Estimated by a model fitted to DFT

compound  symmetry  system  functional  remark  result
α-quartz SiO2  -  Si vacancy directly beside Mg substituting for Si  estimated HSE06  shallow levels aren't counted  transition level above valence band (+1/0) 1.05 eV
sapphire (Al2O3)  -  Cu_i-Ni_i pair  estimated HSE06  shallow levels aren't counted  +5/+4 ionization level above the VBM 0.35 eV
monoclinic ZrO2  -  Li atom occupying a Zr site next to Sc on the Zr site  ML-HSE06  shallow levels aren't counted  energy of the -1/-2 transition above the valence band top 1.42 eV
HfZrO4  Pc  1NN complex of C on the O sublattice with the Si_Zr substitutional defect, an ordered alloy  ML-estimated HSE06  shallow levels aren't counted  transition level for +2/+1 relative to the VBM 3.42 eV